Surrogate-model predictions

monoclinic HfO2 [P21/c], N on O's site next to Sc on Hf's site by ML-predicted DFT-HSE06 (remark: shallow levels aren't counted) => transition level above valence band (+2/+1) 1.68 eV